Surrogate-model predictions

tetragonal CoGa3(100)/cubic BaO(100) by ML-predicted r²SCAN+rVV10 (remark: this method failed a lab check: work of separation) → work of separation 1.05 J/m^2
CsCl-type HoRh(100)/monoclinic Nb2Se(001) by ML-predicted r²SCAN+rVV10 → work of separation 2.49 J/m^2
rhombohedral Sr2NBr(0001)/rhombohedral TlBiTe2(0001) by ML-predicted r²SCAN+rVV10 → work of separation 0.21 J/m^2
tetragonal Mn3Ga(001)/cubic TiRu(100) by ML-predicted r²SCAN+rVV10 → work of separation 4.21 J/m^2
cubic Mo3Ga(100)/trigonal PtSe2(0001) by ML-predicted r²SCAN+rVV10 → work of separation 2.02 J/m^2
hexagonal Ru(10-10)/cubic Pd3Sn(100) by ML-predicted r²SCAN+rVV10 → work of separation 4.35 J/m^2
Pm-3m LaPb3(110) on C2/m NbAs2(20-1) by ML-predicted r²SCAN+rVV10 → work of separation 1.83 J/m^2
Fm-3m Cs2PbCl6(100) on F-43m ZnS(110) by ML-predicted r²SCAN+rVV10 → work of separation 0.18 J/m^2
pyrite-type PdSb2(100)/hexagonal LaBr3(11-20) by ML-predicted r²SCAN+rVV10 (remark: this method failed a lab check: work of separation) → work of separation 0.26 J/m^2
cubic TaN(100)/B1 LaBi(100) by ML-predicted r²SCAN+rVV10 → work of separation 1.22 J/m^2
rhombohedral Bi4Se3(0001)/cubic TaN(100) by ML-predicted r²SCAN+rVV10 → work of separation 1.01 J/m^2
F-43m ZnS(100) on R-3m SnSb2Te4(0001) by ML-predicted r²SCAN+rVV10 → work of separation 0.37 J/m^2
413 MAX phase AlTi4N3(0001)/orthorhombic ScGe2(010) by ML-predicted r²SCAN+rVV10 → work of separation 4.55 J/m^2
Cd(0001)–baddeleyite-type HfO2(−111) interface by ML-predicted r²SCAN+rVV10 (remark: this method failed a lab check: a work of adhesion's change between two substrates) → work of separation 0.61 J/m^2
Ta(110) on Y2SiO5(001) (X2 oxyorthosilicate structure) by ML-predicted r²SCAN+rVV10 (remark: this method failed a lab check: a work of adhesion's change between two substrates) → work of separation 1.35 J/m^2
β-Co(111)/tetragonal Mo2N(001) by ML-predicted r²SCAN+rVV10 → work of separation 3.6 J/m^2
rhombohedral BiFeO3(11-20)/orthorhombic CaSnO3(100) by ML-predicted r²SCAN+rVV10 → work of separation 3.1 J/m^2
Im-3m Ir3Ge7(110) on I-42d AgGaTe2(110) by ML-predicted r²SCAN+rVV10 (remark: this method failed a lab check: work of separation) → work of separation 1.31 J/m^2
Pnma GdGaO3(001) on Pmc21 AlGaN2(100) [wurtzite (11-20)] by ML-predicted r²SCAN+rVV10 → work of separation 2.59 J/m^2
Pm-3m NbRh3(110) on P6/mmm HfB2(0001) by ML-predicted r²SCAN+rVV10 → work of separation 6.07 J/m^2
Ag(001)–VN(110) interface by ML-predicted r²SCAN+rVV10 (remark: this method has passed no lab check, and failed one on pairs that react) → work of separation 1.97 J/m^2
scheelite ZrGeO4(001)/hexagonal SrIn2P2(0001) by ML-predicted r²SCAN+rVV10 → work of separation 1.25 J/m^2
Sb(0001)–Ti2N(110) interface by ML-predicted r²SCAN+rVV10 (remark: this method has passed no lab check, and failed one on pairs that react) → work of separation 2.28 J/m^2
TiAl3-type NbGa3(001)/tetragonal TiGa3(112) by ML-predicted r²SCAN+rVV10 → work of separation 2.91 J/m^2
Fm-3m TiN(100) on Pm-3m ErMg(110) by ML-predicted r²SCAN+rVV10 → work of separation 2.06 J/m^2
cubic Ge(110)/cubic CoAl2O4(110) by ML-predicted r²SCAN+rVV10 → work of separation 1.44 J/m^2
L12 Ni3Si(110)/orthorhombic BaBr2(001) by ML-predicted r²SCAN+rVV10 (remark: this method failed a lab check: work of separation) → work of separation 0.95 J/m^2
zircon TbVO4(110)/rhombohedral Y6WO12(01-12) by ML-predicted r²SCAN+rVV10 → work of separation 1.78 J/m^2
Pm-3m RbGeI3(100) on Pnma SrSnO3(010) by ML-predicted r²SCAN+rVV10 → work of separation 0.83 J/m^2
Pt3Sn(111)–ZrSiO4(101) interface by ML-predicted r²SCAN+rVV10 (remark: this method failed a lab check: a work of adhesion's change between two substrates) → work of separation 1.3 J/m^2
rhombohedral CdCN2(11-20)/monoclinic HfSe3(001) by ML-predicted r²SCAN+rVV10 → work of separation 0.37 J/m^2
P63/mmc Zr2InN(0001) on P-62m Pd2Ge(10-10) by ML-predicted r²SCAN+rVV10 → work of separation 4.22 J/m^2